Values estimated by a neural network for possibly hypothetical materials

We ran an ML model of a learned potential on amorphous Si-Al-Y-O-N (cation ratio Si:Al:Y = 53:41:6, N/(N+O) = 0.2) and found that its density is 2.84 g/cm³.

We ran ML-HSE06 + SOC on AlP/Al0.5625Ga0.4375P on Al0.125Ga0.875P(001) (remark: this method failed a lab check) and found that its hole barrier from the first layer into the second is -0.27 eV.

We ran ML-DFT-r2SCAN on the (100) As1 Nb1 O4 surface (#15) and found that its ionization potential is 6.93 eV.

We ran ML-r2SCAN+rVV10 with HSE06 band edges on P63/mmc ZrNi3(10-10) on P-3m1 Ag2BaS2(0001) (remark: this method failed a lab check) and found that its electron barrier is 0.15 eV.

We ran ML-DFT-r2SCAN on Al1 Co3 In2 S3 (#181) and found that its estimated band gap is 0.09 eV.

We ran ML-r2SCAN, quasi-harmonic to first order on Ni5GaP2 (Immm) and found that its mean linear thermal expansion at 300 K by r2SCAN is 12.9 10⁻⁶/K.

We ran ML-DFT-r2SCAN on Ca4OBr6 (P63mc) (at 300 K) and found that its isotopically pure lattice thermal conductivity is 0.76 W/(m K).

When amorphous Si3N (mass density 2.441 g cm⁻³) is calculated with ML-r2SCAN+rVV10 (remark: a learned potential made the glass), the formation energy is -0.25 eV/atom.

When In0.5Ga0.5As/In0.8125Al0.1875As on GaAs(110) is calculated with ML-HSE06 + SOC (remark: this method failed a lab check), the hole barrier from the first layer into the second is -0.03 eV.

We ran ML-DFT-r2SCAN on Nb3 O9 Y1 (#15) (at 300 K) and found that its isotopically pure lattice thermal conductivity is 2.02 W/(m K).

We ran ML-r2SCAN with HSE06's shift on amorphous Zr0.67Mg0.3Al0.03Ox (remark: a learned potential made the glass; this method failed a lab check) and found that its estimated Tauc gap is 5.27 eV.

We ran ML-r2SCAN+rVV10 on orthorhombic GeAsSe(001) covered by B1 NdS(100) (remark: this method failed a lab check) and found that its work of separation is 0.90 J/m².

We ran ML-G0W0 with spin-orbit coupling on Mg3 S1 Se2 (#9) and found that its estimated band gap is 4.70 eV.

We ran ML-DFT-r2SCAN on Cu2 Pd4 Se1 (#139) and found that its estimated band gap is 0.00 eV.

When the β-Ga2O3(001)/Zr3Cu4Si2 interface is calculated with ML-r2SCAN with HSE06 band edges (remark: this method failed a lab check), the electron barrier is 0.00 eV.

When Bi2 Fe4 In1 O15 P2 (#164) is calculated with ML-r2SCAN+U (remark: without LO-TO splitting), the top optical phonon is 1020 cm⁻¹.

We ran ML-DFT-r2SCAN on Ca9 F14 O2 (#147) (remark: without LO-TO splitting) and found that its top optical phonon is 517 cm⁻¹.

When hexagonal Ti(10-11) on tetragonal InGaAs2(100) [zincblende (110)] is calculated with ML-r2SCAN+rVV10 with HSE06 band edges (remark: this method failed a lab check), the electron barrier is -0.07 eV.

We ran ML-r2SCAN+rVV10 on a dilute Co impurity in Sb (#166) and found that its heat of solution from its element is 1.56 eV.

When the Ge(111)/RuZn3 interface is calculated with ML-DFT-r2SCAN, the interface energy is 0.81 J/m².

When Si_P in N4 P2 Pb1 (#33) is calculated with an ML model of the study of a defect (r2SCAN+rVV10, against HSE06's band edges) (remark: further charges may be stable), the defect's formation energy in mid-gap, under the growth that favours it is 0.65 eV.

When the (101) Al3 Cu8 In9 surface (#141) is calculated with ML-RPBE, the adsorption energy of COOH by RPBE is -0.53 eV.

When the (100) surface of NaSrIr3Ge3 (I4/mmm) is calculated with ML-DFT-r2SCAN, the surface energy is 1.22 J/m².

We ran ML-DD-RSH-CAM on V_O in Hf5 Li6 Na4 O35 Ti10 (#43) (remark: further charges may be stable) and found that its transition level above valence band (0/-1) is 5.41 eV.

When Mo/Mg site exchange in Mg1 Mo1 O4 (#2) (charge: 0) is calculated with ML-DFT-r2SCAN, the energy to exchange two nearby atoms is 4.28 eV.

We ran ML-DFT-r2SCAN on Ac1 Ag1 Cr2 O8 (#164) and found that its static permittivity is 10.2.

We ran ML-r2SCAN+rVV10 with HSE06 band edges on V_S in H2 K1 S3 (#2) (remark: further charges may be stable) and found that its transition level above valence band (0/-1) is 2.74 eV.

When hexagonal GaN(10-10) covered by monoclinic TaTe2(20-1) is calculated with ML-r2SCAN+rVV10 (remark: this method failed a lab check), the work of separation is 0.50 J/m².

We ran ML-DFT-r2SCAN on C1 Mn1 Ti3 (#129) and found that its plasma frequency is 2.75 eV.

We ran ML-r2SCAN with HSE06 band edges on ScGa on SiGe(110) (remark: this method failed a lab check) and found that its electron barrier is 0.51 eV.

We ran ML-DFT-HSE06 on Ba3 F16 Ni3 Ti1 (#2) and found that its electronic permittivity is 2.45.

We ran ML-DFT-r2SCAN on a neutral Sc vacancy in Sc4RhGa3 (P4/mmm) (Sc-rich) and found that its defect formation energy is 1.33 eV.